Surrogate-model predictions

Calculations on CuPd(110) on LaScO3(100) with surrogate r2SCAN+rVV10 (remark: this method failed a lab check: a work of adhesion's change between two substrates) yield a work of separation of 1.34 J/m².
With surrogate r2SCAN+rVV10, we obtain for hexagonal TiSe(10-10) on an orthorhombic BiF3(010) substrate (remark: this method failed a lab check: work of separation) a work of separation of 0.9 J/m².